Approximate values from a learned model for real and hypothetical materials (not simulated directly):

Within ML-r²SCAN with HSE06's shift, a-Al$_{0.61}$Hf$_{0.39}$O$_{1.15}$N$_{0.36}$ (remark: a learned potential made the glass; this method failed a lab check) is found to have a predicted Tauc gap of 4.31 eV.

Within ML-r²SCAN with HSE06's shift, a-Se$_{36}$As$_{35}$Ag$_{29}$ (remark: a learned potential made the glass; this method failed a lab check) is found to have a predicted Tauc gap of 0.70 eV.